{"compound": "Ag2BiF5", "space_group": "Pnma", "method": "ML-DFT (r2SCAN)", "optical permittivity ε_opt": 3.42}
{"compound": "orthorhombic ZrLu7O7F11", "space_group": "Pbca", "method": "ML-hybrid DFT (HSE06)", "optical permittivity ε_opt": 3.06}
{"compound": "orthorhombic ZnTeO4", "space_group": "Pnc2", "method": "ML-hybrid DFT (HSE06)", "optical permittivity ε_opt": 4.01}
{"compound": "hexagonal Ag8SiO6", "space_group": "P63cm", "method": "ML-DFT (r2SCAN)", "optical permittivity ε_opt": 6.30}
{"compound": "trigonal strontium zinc oxide", "space_group": "P3121", "method": "ML-DFT (r2SCAN)", "optical permittivity ε_opt": 3.62}
{"compound": "triclinic Tl2SiTe3", "space_group": "P-1", "method": "ML-r2SCAN and r2SCAN+rVV10", "optical permittivity ε_opt": 10.3}
{"compound": "Na3VSe4", "space_group": "I-43m", "method": "ML-DFT (r2SCAN)", "electronic contribution to the dielectric constant from r2SCAN": 6.04}
{"compound": "orthorhombic Gd2ZnO4", "space_group": "Pnma", "method": "ML-hybrid DFT (HSE06)", "optical permittivity ε_opt": 3.64}